(112)-oriented RhMoV14 surface in P4/mmm; ML-r2SCAN meta-GGA; γ_surf: 2.83 J/m^2